{"formula": "β-Al0.5In0.25Ga1.25O3/β-(Al0.625Ga0.375)2O3 heterojunction, strained to β-Ga2O3 (001)", "xc": "an ML model of a dielectric-dependent hybrid+SOC", "remark": "this method failed a lab check", "CBO (β-Al1.25Ga0.75O3 − β-Al0.5In0.25Ga1.25O3) [eV]": 0.90}
{"formula": "β-Al1.25In0.5Ga0.25O3/β-Ga2O3 heterojunction, strained to β-Al1.5In0.25Ga0.25O3 (−201)", "xc": "an ML model of a dielectric-dependent hybrid+SOC", "remark": "this method failed a lab check", "CBO (β-Ga2O3 − β-Al1.25In0.5Ga0.25O3) [eV]": -0.57}
{"formula": "yttrium indium oxide/barium titanate heterojunction, strained to La0.5Bi0.5ScO3 (001)", "xc": "an ML model of a dielectric-dependent hybrid+SOC", "remark": "this method failed a lab check", "CBO (BaTiO3 − YInO3) [eV]": -1.49}
{"formula": "β-(Al0.75In0.25)2O3/β-(Al0.25Ga0.75)2O3 heterojunction, strained to β-AlGaO3 (010)", "xc": "an ML model of a dielectric-dependent hybrid+SOC", "remark": "this method failed a lab check", "CBO (β-Al0.5Ga1.5O3 − β-Al1.5In0.5O3) [eV]": -0.23}
{"formula": "Ba0.5Ca0.5HfO3/BaTiO3 on Ba0.5Sr0.5Sn0.25Ti0.75O3(001)", "xc": "an ML model of a dielectric-dependent hybrid+SOC", "remark": "this method failed a lab check", "CBO (BaTiO3 − Ba0.5Ca0.5HfO3) [eV]": -2.03}
{"formula": "K0.5Na0.5TaO3/Ba0.5Pb0.5HfO3 heterojunction, strained to SrSnO3 (001)", "xc": "an ML model of a dielectric-dependent hybrid+SOC", "remark": "this method failed a lab check", "CBO (Ba0.5Pb0.5HfO3 − K0.5Na0.5TaO3) [eV]": 0.90}
{"formula": "PbTiO3/LaAlO3 on Ba0.5Pb0.5Sn0.5Ti0.5O3(001)", "xc": "an ML model of a dielectric-dependent hybrid+SOC", "remark": "this method failed a lab check", "CBO (LaAlO3 − PbTiO3) [eV]": 1.84}
{"formula": "BaHf0.25Sn0.75O3/BaZr0.5Sn0.5O3 heterojunction, strained to BaSnO3 (001)", "xc": "an ML model of a dielectric-dependent hybrid+SOC", "remark": "this method failed a lab check", "CBO (BaZr0.5Sn0.5O3 − BaHf0.25Sn0.75O3) [eV]": 2.24}
{"formula": "lead titanate/BiAl0.5Y0.5O3 heterojunction, strained to LaGaO3 (001)", "xc": "an ML model of a dielectric-dependent hybrid+SOC", "remark": "this method failed a lab check", "CBO (BiAl0.5Y0.5O3 − PbTiO3) [eV]": 0.66}
{"formula": "β-(Al0.375Ga0.625)2O3/β-Al0.25In0.25Ga1.5O3 heterojunction, strained to β-Al0.25Ga1.75O3 (001)", "xc": "an ML model of a dielectric-dependent hybrid+SOC", "remark": "this method failed a lab check", "CBO (β-Al0.25In0.25Ga1.5O3 − β-Al0.75Ga1.25O3) [eV]": -0.65}
{"formula": "β-In0.25Ga1.75O3/β-Al0.25In0.25Ga1.5O3 on β-Al0.25Ga1.75O3(001)", "xc": "an ML model of a dielectric-dependent hybrid+SOC", "remark": "this method failed a lab check", "CBO (β-Al0.25In0.25Ga1.5O3 − β-In0.25Ga1.75O3) [eV]": 0.17}
{"formula": "K0.5Ag0.5TaO3/lead metagermanate heterojunction, strained to Ba0.5Sr0.5TiO3 (001)", "xc": "an ML model of a dielectric-dependent hybrid+SOC", "remark": "this method failed a lab check", "CBO (PbGeO3 − K0.5Ag0.5TaO3) [eV]": -2.03}
{"formula": "PbGeO3/AgHfO3 on Ba0.5Sr0.5TiO3(001)", "xc": "an ML model of a dielectric-dependent hybrid+SOC", "remark": "this method failed a lab check", "CBO (AgHfO3 − PbGeO3) [eV]": 1.95}
{"formula": "β-AlGaO3/β-(Al0.125Y0.875)2O3 heterojunction, strained to β-In0.25Ga1.75O3 (010)", "xc": "an ML model of a dielectric-dependent hybrid+SOC", "remark": "this method failed a lab check", "CBO (β-Al0.25Y1.75O3 − β-AlGaO3) [eV]": 0.94}
{"formula": "Ba0.5Sr0.5TiO3/lanthanum scandate heterojunction, strained to PbZr0.25Sn0.75O3 (001)", "xc": "an ML model of a dielectric-dependent hybrid+SOC", "remark": "this method failed a lab check", "CBO (LaScO3 − Ba0.5Sr0.5TiO3) [eV]": 2.57}
{"formula": "lead zirconate/yttrium indium oxide heterojunction, strained to PbZrO3 (001)", "xc": "an ML model of a dielectric-dependent hybrid+SOC", "remark": "this method failed a lab check", "CBO (YInO3 − PbZrO3) [eV]": 0.44}
{"formula": "lead zirconate/Ba0.5Sr0.5ZrO3 heterojunction, strained to Ba0.5Pb0.5Hf0.75Ge0.25O3 (001)", "xc": "an ML model of a dielectric-dependent hybrid+SOC", "remark": "this method failed a lab check", "CBO (Ba0.5Sr0.5ZrO3 − PbZrO3) [eV]": 0.93}
{"formula": "β-(In0.125Ga0.875)2O3/β-AlIn0.5Ga0.5O3 heterojunction, strained to β-AlGaO3 (−201)", "xc": "an ML model of a dielectric-dependent hybrid+SOC", "remark": "this method failed a lab check", "CBO (β-AlIn0.5Ga0.5O3 − β-In0.25Ga1.75O3) [eV]": 0.29}
{"formula": "Na0.5Ag0.5TaO3/BiAl0.75Sc0.25O3 heterojunction, strained to BiAl0.75Sc0.25O3 (001)", "xc": "an ML model of a dielectric-dependent hybrid+SOC", "remark": "this method failed a lab check", "CBO (BiAl0.75Sc0.25O3 − Na0.5Ag0.5TaO3) [eV]": 0.08}
{"formula": "β-(In0.25Ga0.75)2O3/β-(In0.125Ga0.875)2O3 heterojunction, strained to β-Al0.5Ga1.5O3 (001)", "xc": "an ML model of a dielectric-dependent hybrid+SOC", "remark": "this method failed a lab check", "CBO (β-In0.25Ga1.75O3 − β-In0.5Ga1.5O3) [eV]": 0.20}
{"formula": "β-(In0.25Ga0.75)2O3/β-(Al0.75In0.25)2O3 heterojunction, strained to β-Ga2O3 (001)", "xc": "an ML model of a dielectric-dependent hybrid+SOC", "remark": "this method failed a lab check", "CBO (β-Al1.5In0.5O3 − β-In0.5Ga1.5O3) [eV]": 1.13}
{"formula": "Ba0.5Pb0.5TiO3/calcium stannate heterojunction, strained to BaTiO3 (001)", "xc": "an ML model of a dielectric-dependent hybrid+SOC", "remark": "this method failed a lab check", "CBO (CaSnO3 − Ba0.5Pb0.5TiO3) [eV]": 0.59}
{"formula": "β-In0.25Ga1.75O3/β-Al0.5In0.5GaO3 on β-Al0.75In0.5Ga0.75O3(−201)", "xc": "an ML model of a dielectric-dependent hybrid+SOC", "remark": "this method failed a lab check", "CBO (β-Al0.5In0.5GaO3 − β-In0.25Ga1.75O3) [eV]": 0.22}
{"formula": "NaNbO3/LaYO3 on LaInO3(001)", "xc": "an ML model of a dielectric-dependent hybrid+SOC", "remark": "this method failed a lab check", "CBO (LaYO3 − NaNbO3) [eV]": 3.61}
{"formula": "β-Al0.25Ga1.75O3/β-Al0.5In0.5GaO3 on β-Ga2O3(010)", "xc": "an ML model of a dielectric-dependent hybrid+SOC", "remark": "this method failed a lab check", "CBO (β-Al0.5In0.5GaO3 − β-Al0.25Ga1.75O3) [eV]": -0.36}
{"formula": "BiLuO3/lead hafnate heterojunction, strained to Ba0.5Ca0.5HfO3 (001)", "xc": "an ML model of a dielectric-dependent hybrid+SOC", "remark": "this method failed a lab check", "CBO (PbHfO3 − BiLuO3) [eV]": -0.35}
{"formula": "strontium zirconate/BaHf0.25Ti0.75O3 heterojunction, strained to LaInO3 (001)", "xc": "an ML model of a dielectric-dependent hybrid+SOC", "remark": "this method failed a lab check", "CBO (BaHf0.25Ti0.75O3 − SrZrO3) [eV]": -1.95}
{"formula": "lanthanum scandate/Ba0.5Ca0.5Zr0.75Ge0.25O3 heterojunction, strained to Sr0.5Ca0.5Zr0.75Ti0.25O3 (001)", "xc": "an ML model of a dielectric-dependent hybrid+SOC", "remark": "this method failed a lab check", "CBO (Ba0.5Ca0.5Zr0.75Ge0.25O3 − LaScO3) [eV]": -0.93}
{"formula": "potassium niobate/lead metastannate heterojunction, strained to K0.5Na0.5TaO3 (001)", "xc": "an ML model of a dielectric-dependent hybrid+SOC", "remark": "this method failed a lab check", "CBO (PbSnO3 − KNbO3) [eV]": 0.72}
{"formula": "β-In0.25Ga1.75O3/β-Al0.75Ga1.25O3 on β-Al0.75Ga1.25O3(001)", "xc": "an ML model of a dielectric-dependent hybrid+SOC", "remark": "this method failed a lab check", "CBO (β-Al0.75Ga1.25O3 − β-In0.25Ga1.75O3) [eV]": 0.89}
{"formula": "lanthanum scandate/barium titanate heterojunction, strained to KTaO3 (001)", "xc": "an ML model of a dielectric-dependent hybrid+SOC", "remark": "this method failed a lab check", "CBO (BaTiO3 − LaScO3) [eV]": -2.83}
{"formula": "Ba0.5Pb0.5SnO3/BaHf0.5Sn0.5O3 heterojunction, strained to LaInO3 (001)", "xc": "an ML model of a dielectric-dependent hybrid+SOC", "remark": "this method failed a lab check", "CBO (BaHf0.5Sn0.5O3 − Ba0.5Pb0.5SnO3) [eV]": 3.36}